ML estimates.

Calculations on strontium on the iron site (Sr_Fe) in rhombohedral FeZr2Sr3BrO7 [R-3] (in the growth limit that most favours this defect) with ML-r²SCAN with HSE06 band edges (remark: further charges may be stable) yield a ΔEf(q = -1) with the Fermi energy at the VBM of 3.56 eV.